Machine-learning estimates, not calculations

At the estimated r²SCAN+rVV10 level, Li(111) (Im-3m) on NbRuSb(110) (F-43m) (remark: this method failed a lab check: work of separation) shows a work of separation per unit area of 2.03 J m-2.

According to estimated r²SCAN+rVV10, Cr(110) (Im-3m) on CuAlTe2(110) (I-42d) (remark: this method failed a lab check: work of separation) has a work of separation per unit area of 2.02 J m-2.

At the estimated r²SCAN+rVV10 level, I4/mcm CuAl2(110) on P63/mmc MnSb(10-10) shows a work of separation per unit area of 1.52 J m-2.

According to estimated r²SCAN+rVV10, Pm-3m SrTiO3(100) on P63/mmc CuScO2(11-20) has a work of separation per unit area of 1.6 J m-2.

At the estimated r²SCAN+rVV10 level, the AgMg(110)/LaGaO3(120) interface (remark: this method failed a lab check: a work of adhesion's change between two substrates) shows an interface separation energy of 1.27 J m-2.

According to estimated r²SCAN+rVV10, As(0001) (R-3m) on YSi2(103) (I4_1/amd) has a work of separation per unit area of 0.66 J m-2.

According to estimated r²SCAN+rVV10, ZrIr3(110) (Pm-3m) on Ta3Al2C(110) (P4_132) has a work of separation per unit area of 5.76 J m-2.

At the estimated r²SCAN+rVV10 level, TaSi2(0001) (P6_422) on PtSn2(111) (Fm-3m) shows a work of separation per unit area of 2.05 J m-2.